Surrogate-model predictions

Pnma TiB(101) on Fm-3m ScS(100) by estimated r²SCAN+rVV10 → ideal work of separation 2.41 J m-2
Pt₃Ge(101) [I4/mcm]/V(111) [Im-3m] junction by estimated r²SCAN+rVV10 → ideal work of separation 5.25 J m-2
CoAl(110) [Pm-3m]/NbRu(111) [P4/mmm] junction by estimated r²SCAN+rVV10 → ideal work of separation 4.45 J m-2
Co₂FeAl(110) [Fm-3m]/PbBi₂S₄(001) [Pnma] junction by estimated r²SCAN+rVV10 (remark: this method failed a lab check: work of separation) → ideal work of separation 2.1 J m-2
NaTmS₂(10-14) [R-3m]/CsPbCl₃(100) [Pm-3m] junction by estimated r²SCAN+rVV10 → ideal work of separation 0.68 J m-2
Ce(111) bonded to Ta₂C(01−11) (anti-CdI2 structure) by estimated r²SCAN+rVV10 (remark: this method has passed no lab check, and failed one on pairs that react) → ideal work of separation 3.15 J m-2
TmIn₃(110) [Pm-3m]/MgCu₂(100) [Fd-3m] junction by estimated r²SCAN+rVV10 → ideal work of separation 2.17 J m-2
ZrB₂(10-11) [P6/mmm]/MgSb₂O₆(001) [P4₂/mnm] junction by estimated r²SCAN+rVV10 (remark: this method failed a lab check: work of separation) → ideal work of separation 4.51 J m-2